# ML estimates for known or invented materials

ML-r2SCAN+rVV10 with HSE06 band edges run on Cu₃Au(111)–HfO₂(111) (baddeleyite structure) interface finished: electron Schottky barrier = 1.9 eV
ML-r2SCAN+rVV10 with HSE06 band edges run on Pb(001)–Sr-terminated SrSnO₃(010) (orthorhombic perovskite structure) interface finished: electron Schottky barrier = 0.6 eV
ML-r2SCAN+rVV10 with HSE06 band edges run on Re(0001)–LiYF₄(101) (scheelite structure) interface finished: electron Schottky barrier = 4.2 eV
ML-r2SCAN+rVV10 with HSE06 band edges run on La(111) on YTaO4(010) (M′-fergusonite structure) finished: electron Schottky barrier = 0.9 eV